## interface between VPd3 and CdSe (0001)
ML-r2SCAN with HSE06 band edges results
remark: this method failed a lab check
ΦBn: -0.18 eV

## V24Al7Sb (Fm-3m)
ML-DFT (r2SCAN) results
rigidity modulus: 54 GPa

## tetragonal TeO2 (110)/tetragonal CuGaSe2 (103) interface
ML-r2SCAN+rVV10 results
remark: this method failed a lab check
ideal work of separation (W_sep): 0.70 J/m^2

## ZnWO4 (zinc tungsten oxide) (P2/c), lithium substitutional on zinc (Li(Zn)), defect formation energy minimized over growth conditions
ML-r2SCAN with HSE06 band edges results
remark: further charges may be stable
energy of defect formation with the Fermi level at the gap centre: 0.39 eV

## PbTiO3/YInO3 heterojunction grown on PrGaO3(001)
an ML model of a dielectric-dependent hybrid with spin–orbit coupling results
remark: this method failed a lab check
valence band offset Ev(PbTiO3) − Ev(YInO3): 1.02 eV

## Mn4NbPd3 (P4/mmm)
ML-DFT (r2SCAN) results
free-carrier plasma frequency: 3.30 eV

## ZrC (zirconium(IV) carbide) (Fm-3m)
ML-r2SCAN, quasi-harmonic to first order results
direction-averaged linear expansion coefficient αL(300 K) computed with the r2SCAN functional: 5.7 ppm/°C

## IrTe2 contact to single-layer Bi2Se3
ML-r2SCAN+rVV10 with HSE06 band edges results
remark: this method failed a lab check
ΦBn: -0.40 eV

## Sr2Mg3S5 (Cmcm), missing sulfur atom (v(S)), defect formation energy minimized over growth conditions
ML-r2SCAN+rVV10 with HSE06 band edges results
remark: further charges may be stable
energy of defect formation with the Fermi level at the gap centre: 0.02 eV

## Fe4B6O13 (I-42m), (001) slab
an ML model of the study of adsorption in HSE06 (starting from r2SCAN's structures) results
E_ads of H2O (HSE06): -1.07 eV

## MgC2O5 (C2/c), calculated at 300 K
ML-DFT (r2SCAN) results
kL (no isotope scattering): 6.3 W/(m K)

## Zn3Co3SiNi3Os2 (P4/mmm)
ML-r2SCAN, quasi-harmonic to first order results
direction-averaged linear expansion coefficient αL(300 K) computed with the r2SCAN functional: 10.6 ppm/°C

## amorphous Si0.41Al0.36Y0.23O1.71
ML-r2SCAN+rVV10 results
remark: a learned potential made the glass
formation energy per atom (E_form): -3.26 eV/atom

## PbGe3Se4 (Pm)
ML-DFT (r2SCAN) results
electronic part of the relative permittivity at the r²SCAN level: 13.7

## MgCdTe2 (P-4m2), cobalt substitutional on cadmium (Co(Cd))
ML-r2SCAN+rVV10 with HSE06 band edges results
remark: further charges may be stable
ε(0/-) − Ev: 1.95 eV

## amorphous Te0.47Sb0.27Se0.26
ML-r2SCAN+rVV10 results
remark: a learned potential made the glass
formation energy per atom (E_form): -0.03 eV/atom

## CsNaHfBr6 (P-31c)
ML-r2SCAN+rVV10 results
effective mass of holes: 12.1 m_e

## Sr3Ca9V4O4 (C2/m)
ML-hybrid DFT (HSE06) results
predicted band gap Eg: 0.00 eV

## Be3Sb on amorphous ZrO2
ML-DFT (r2SCAN) results
remark: a learned potential made the glass
work of adhesion Wad for rigid separation: 2.41 J/m^2

## Pb2HfTiO6 (R32), aluminum substitutional on titanium (Al(Ti))
ML-r2SCAN with HSE06 band edges results
remark: further charges may be stable
ε(0/-) − Ev: 0.35 eV

## amorphous Si0.44Al0.44Sr0.12O1.66
ML-DFT (r2SCAN) results
remark: a learned potential made the glass
formation energy per atom (ΔEf): -3.08 eV/atom

## BaSrAl (I4mm)
ML-DFT (r2SCAN) results
bulk elastic modulus: 17.3 GPa

## NaLiBrCl (R3m)
ML-r2SCAN and r2SCAN+rVV10 results
ε_inf: 2.72

## Mo (molybdenum), dilute solid solution of silver
ML-DFT (r2SCAN) results
ΔH_sol (elemental solute reference): 1.98 eV